Sn (100) on top of BaSe3 (001); ML-r2SCAN+rVV10 with HSE06 band edges (remark: this method failed a lab check); n-type SBH: 0.51 eV
a-GeSbTeS (atomic ratio Ge:Sb:Te:S = 19:4:21:56); ML-r2SCAN+rVV10 (remark: a learned potential made the glass); density: 3.54 g/cm3
tetragonal CaSr3Se4 (P-4n2); ML-r2SCAN and r2SCAN+rVV10; ε_s: 10.9
monoclinic NbCs2Br4F2 (C2/m); ML-r2SCAN+rVV10; conduction-band effective mass: 22.0 m0